Machine-learning estimates (not calculations):

[ML-DFT (r2SCAN)] SrRhAgAu (space group I4/mmm): daylight transmission at 10 nm thickness = 29.9 %
[ML-DFT (r2SCAN)] LaPd6Sn6 (space group R3): daylight transmission at 10 nm thickness = 20.2 %
[ML-DFT (r2SCAN)] BaMg2IrBi (space group P4/mmm): daylight transmission at 10 nm thickness = 30.7 %
[ML-DFT (r2SCAN)] Ca3GaSnN (space group C2/c): daylight transmission at 10 nm thickness = 33.9 %
[ML-DFT (r2SCAN)] Sr2Ni4In3Si (space group P-4m2): daylight transmission at 10 nm thickness = 37.7 %
[ML-DFT (r2SCAN)] Zr2CoPt (space group P-1): daylight transmission at 10 nm thickness = 20.8 %
[ML-r2SCAN+U] Eu2CoS4 (space group C2/m): daylight transmission at 10 nm thickness = 68.6 %
[ML-DFT (r2SCAN)] Sr3La3Ga4Ir2Pd (space group P4/mmm): daylight transmission at 10 nm thickness = 31.3 %
[ML-r2SCAN+rVV10] NbMoTe4 (space group Pm): daylight transmission at 10 nm thickness = 34.6 %
[ML-DFT (r2SCAN)] ScZrNiPt (space group F-43m): daylight transmission at 10 nm thickness = 41.5 %
[ML-DFT (r2SCAN)] GeMg14Ag (space group P41): daylight transmission at 10 nm thickness = 19.7 %
[ML-DFT (r2SCAN)] RhPd3Sb2 (space group Ibam): daylight transmission at 10 nm thickness = 27.0 %
[ML-DFT (r2SCAN)] CaNiAl3 (space group Pnma): daylight transmission at 10 nm thickness = 24.6 %
[ML-DFT (r2SCAN)] ScYMnGa (space group F-43m): daylight transmission at 10 nm thickness = 30.7 %
[ML-DFT (r2SCAN)] Ta7PtB8 (space group Pmmn): daylight transmission at 10 nm thickness = 22.2 %
[ML-DFT (r2SCAN)] Nb2B3 (space group Cmcm): daylight transmission at 10 nm thickness = 23.4 %
[ML-DFT (r2SCAN)] Mg5GaAl6 (space group C2/m): daylight transmission at 10 nm thickness = 10.2 %
[ML-DFT (r2SCAN)] Rh5ZnB4 (space group C2/m): daylight transmission at 10 nm thickness = 28.1 %
[ML-DFT (r2SCAN)] RbSr3Zn24Rh16 (space group R-3m): daylight transmission at 10 nm thickness = 28.0 %
[ML-DFT (r2SCAN)] YNiSbPt (space group Fm-3m): daylight transmission at 10 nm thickness = 31.8 %
[ML-DFT (r2SCAN)] Nd3Ti2Al3Zn10Ag6 (space group P-42m): daylight transmission at 10 nm thickness = 24.2 %
[ML-DFT (r2SCAN)] V5NS2 (space group Pbam): daylight transmission at 10 nm thickness = 16.4 %
[ML-DFT (r2SCAN)] Ba2PrIn (space group P4/mmm): daylight transmission at 10 nm thickness = 37.9 %
[ML-DFT (r2SCAN)] Ti2Nb5Fe5Ir2Ru2 (space group P4/nmm): daylight transmission at 10 nm thickness = 15.0 %
[ML-DFT (r2SCAN)] BaCaCo3Sb2 (space group P-1): daylight transmission at 10 nm thickness = 35.7 %
[ML-DFT (r2SCAN)] LaOAu (space group Amm2): daylight transmission at 10 nm thickness = 52.7 %
[ML-DFT (r2SCAN)] Sc2SiAs (space group I41/amd): daylight transmission at 10 nm thickness = 33.9 %
[ML-DFT (r2SCAN)] YAgRuGa2 (space group I-4m2): daylight transmission at 10 nm thickness = 32.3 %
[ML-DFT (r2SCAN)] Ba2Pt4Zn3Al (space group P-4m2): daylight transmission at 10 nm thickness = 32.8 %
[ML-DFT (r2SCAN)] Ho7Zr8Ru15Pt2 (space group Pmm2): daylight transmission at 10 nm thickness = 24.0 %
[ML-DFT (r2SCAN)] YbY6Zn6Cu23Pt4 (space group P21/c): daylight transmission at 10 nm thickness = 33.3 %
[ML-DFT (r2SCAN)] VMn5Ir6 (space group Immm): daylight transmission at 10 nm thickness = 10.0 %